# Neural-network predictions for real and hypothetical materials

## film of FeAl6 (100) on SnO2 (101)
ML-r2SCAN+rVV10 results
remark: this method failed a lab check
work of separation: 3.1 J m-2

## film of MoO3 (100) on Ru (0001)
ML-r2SCAN+rVV10 results
remark: this method failed a lab check
work of separation: 1.6 J m-2

## film of LiC (101) on MgV2O6 (001), coincidence cell 2
ML-r2SCAN+rVV10 results
remark: this method failed a lab check
work of separation: 0.8 J m-2

## film of WS2 (0001) on Sn2S3 (001)
ML-r2SCAN+rVV10 results
remark: this method failed a lab check
work of separation: 0.2 J m-2